Machine-learning estimates, not calculations

Calculations on the tetragonal tin(101)/orthorhombic iridium monosilicide (101) interface with ML-predicted r2SCAN+rVV10 yield a separation work of 2.1 J/m^2.
With ML-predicted r2SCAN+rVV10, we obtain for the β-TeO3(0001)/hexagonal sodium arsenide (0001) interface a separation work of 2.8 J/m^2.
Calculations on the cubic potassium chloride (110)/rhombohedral RbSmO2(10-14) interface with ML-predicted r2SCAN+rVV10 yield a separation work of 0.4 J/m^2.
With ML-predicted r2SCAN+rVV10, we obtain for the L10 platinum manganese (110)/cubic hafnium oxide (110) interface (remark: this method failed a lab check: work of separation) a separation work of 1.7 J/m^2.
With ML-predicted r2SCAN+rVV10, we obtain for the L12 NbIr3(110)/C15 LuIr2(110) interface a separation work of 5.7 J/m^2.
With ML-predicted r2SCAN+rVV10, we obtain for silver(001) on gallium nitride (11−20) (remark: this method failed its lab check) an ideal work of separation (W_sep) of 1.2 J/m^2.
With ML-predicted r2SCAN+rVV10, we obtain for the orthorhombic iron carbide (110)/β′-NbRu(110) interface a separation work of 4.4 J/m^2.
With ML-predicted r2SCAN+rVV10, we obtain for the tantalum nitride (10-11) [P-6m2]/perovskite gadolinium scandate (100) interface (remark: this method failed a lab check: work of separation) a separation work of 2.7 J/m^2.